Calculated results with some random noise added

[approximate HSE06] HfO2 (Pca21), Si on Hf's site next to Ti on Hf's site: binding energy (positive if they attract) (Fermi level at mid-gap) = 0.38 eV